CuHgPuO5 [C2/c] | ML-r²SCAN | hole effective mass m_p* 3.4 m_0
Al0.56La0.44O1.5 glass | ML-r2SCAN+rVV10 (remark: a learned potential made the glass) | energy of formation ΔE_f -3.48 eV per atom
Ir3Ge4 [Pnma] | ML-r²SCAN (remark: without LO-TO splitting) | highest optical phonon frequency at Γ 282 cm-1
bilayer NbGe3 | ML-r2SCAN+rVV10 (remark: this method failed a lab check) | separation energy per unit area 0.411 J/m²